Surrogate-model predictions

With ML-estimated HSE06, we obtain for a nearest-neighbor pair of a H interstitial and interstitial Be in bixbyite In2O3 (Ia-3) (remark: shallow levels aren't counted) a (+3/+1) level measured from the valence band maximum of 2.42 eV.